Estimates from a network trained on simulations for real and hypothetical materials

* InGaSeS (P3m1): ML-r2SCAN and r2SCAN+rVV10 high-frequency dielectric constant 6.92
* PtGa(1 0 0) surface (P4/mmm, no. 123): ML-r2SCAN+rVV10 electron work function 4.54 eV
* non-crystalline InAlTeSe (atomic ratio In:Al:Te:Se = 21:18:18:43): ML-r2SCAN+rVV10 (remark: a learned potential made the glass) E 31.5 GPa
* LaFe6IrPd6 (P-1): ML-r²SCAN formation energy -0.21 eV/atom
* Cu(111) contact to single-layer WSe2: ML-r2SCAN+rVV10 with HSE06 band edges (remark: this method failed a lab check) electron barrier height 0.65 eV
* non-crystalline La–Al–O (23.6 at.% La, 16.4 at.% Al and 60 at.% O): ML-r²SCAN (remark: a learned potential made the glass) static relative permittivity εr 18.9
* ThNp3O8 (Pm-3m): ML-HSE06 with spin-orbit coupling where it matters, over all directions me* 5.3 mₑ
* Mg3Ga2S6 (R3, no. 146), zinc atom occupying a gallium lattice site (Zn(Ga)), growth conditions giving the lowest defect formation energy: ML-r2SCAN+rVV10 with HSE06 band edges (remark: further charges may be stable) formation energy with the Fermi level at midgap 0.46 eV
* W (Im-3m, no. 229), isolated Co impurity: ML-r²SCAN heat of solution ΔH_sol from the pure element 1.19 eV
* AlZr2Cl5 (C2/c, no. 15): ML-r²SCAN me* 3.4 mₑ
* Ca3Sc3Zn3N4(01-15) surface (R3m, no. 160): ML-r²SCAN surface energy γ 0.94 J m⁻²
* V(110)/CaTiSiO5(100): ML-r2SCAN+rVV10 with HSE06 band edges (remark: this method failed a lab check) electron barrier height 0.39 eV
* Mo(110) on a La2SiO5(100) (X1 oxyorthosilicate structure) substrate: ML-r2SCAN+rVV10 with HSE06 band edges electron barrier height 2.12 eV
* interface of AlxGa1−xSb (x = 0.5) with Ge1−xSnx (x = 0.0625), pseudomorphic on InP(001): ML-HSE06+SOC (remark: this method failed a lab check) barrier height for holes going from Al0.5Ga0.5Sb to Ge0.9375Sn0.0625 -0.07 eV
* RbNdO2(0001)/LaVO4(001) interface: ML-r2SCAN+rVV10 with HSE06 band edges (remark: 4f levels left out) barrier height for holes going from RbNdO2 to LaVO4 3.94 eV
* Ag3Ga6Al(11-20) surface (R3m, no. 160): ML-r²SCAN electron work function 4.29 eV